KGdPH (P63mc) was studied in ML-r2SCAN, where its modulus of elasticity in shear equals 27.2 GPa. a PtSb/In₂AsP(001) Schottky contact was studied in ML-r2SCAN, where its γ_int equals 0.58 J m⁻².